Estimates for ideal, clean interfaces

| formula | functional | remark | work of separation [J/m²] |
|---|---|---|---|
| kesterite Cu₂ZnGeTe₄ (001)/cubic SrO (100) | surrogate r2SCAN+rVV10 | - | 0.9 |
| monoclinic NbAs₂ (10-1)/rhombohedral Ti₈C₅ (01-12) | surrogate r2SCAN+rVV10 | - | 2.44 |
| β-Mo₂N (101)/orthorhombic RbO (001) | surrogate r2SCAN+rVV10 | this method failed a lab check: work of separation | 0.4 |
| fcc Pb (111)/cubic AuZn (100) | surrogate r2SCAN+rVV10 | - | 1.67 |
| hexagonal TiSe (10-10)/orthorhombic CaBr₂ (010) | surrogate r2SCAN+rVV10 | this method failed a lab check: work of separation | 0.63 |
| cubic Mo₃Ga (111)/cubic BAs (111)B | surrogate r2SCAN+rVV10 | this method failed a lab check: work of separation | 3.69 |
| cubic GaP (111)B/rhombohedral CdCl₂ (0001) | surrogate r2SCAN+rVV10 | - | 0.26 |
| P63/mmc Tm(0001) on R-3m Ti5Al2C3(0001) | surrogate r2SCAN+rVV10 | - | 3.2 |